Estimates, from a fitted model

ML-estimated Debye temperature Θ_D [kelvin]
In3PTe3 (Cm) is 170
BaSbS is 200
intermetallic SnGa2 is 220
Si4Pd is 460
Li0.3K0.7F is 370
Ba0.85B4P12 is 420
lanthanum scandium osmium silicide (La0.5Sc0.5OsSi) (Pnma) is 310
intermetallic In0.3Pd1.7 is 270
lithium antimonide (LiSb) (P4/mmm) is 210
Si4Rh2O (Fd-3m) is 430
Sn1.51Rh0.49 is 260
strontium gallium silicide (Sr8Ga15.9Si30.1) is 360
intermetallic V0.28Zr0.72 (Im-3m) is 210
NbTe1.37Se0.63 is 180
bismuth rhodium selenide (BiRhSe) is 270
chromium iridium sulfide (Cr6Ir6S) is 380
Rb5GeAs3 is 150
Sr2CuTe0.37W0.63O6 is 380
ZrAs1.58Se0.117S0.273 is 370
Cu6CN6 is 290
lead tin oxide (Pb0.75Sn0.25O2) is 340
Al2PRh2 is 390
beryllium antimonide (BeSb) is 360
intermetallic CaAgSn is 240